Predictions of a model fitted to DFT for real and hypothetical materials (not simulated directly).

ML-r2SCAN+rVV10 run on SrCaGa2N2O2 (P-1) finished: formation energy from the elements = -1.77 eV per atom
ML-r2SCAN+rVV10 run on Ba5Mg2Zr2S11 (P1) finished: formation energy from the elements = -2.14 eV per atom
ML-r2SCAN+U+rVV10 run on Co1 Cr3 O12 Y4 (P-1, No. 2) finished: formation energy from the elements = -3.09 eV per atom
ML-r2SCAN meta-GGA run on Cu1 O11 Pd1 Ti5 (P1, No. 1) finished: formation energy from the elements = -2.72 eV per atom
ML-r2SCAN meta-GGA run on Ta3Zn3Ga4Ru2 (P-43m) finished: formation energy from the elements = -0.17 eV per atom
ML-r2SCAN meta-GGA run on Ca1 Ir1 Pd1 Sn2 (P4/nmm, No. 129) finished: formation energy from the elements = -0.60 eV per atom
ML-r2SCAN+rVV10 run on As1 Li2 O6 Sb1 (R3, No. 146) finished: formation energy from the elements = -1.82 eV per atom
ML-r2SCAN meta-GGA run on Ag2 Al4 Be4 Cu5 Ga5 (P6₃/mmc, No. 194) finished: formation energy from the elements = -0.06 eV per atom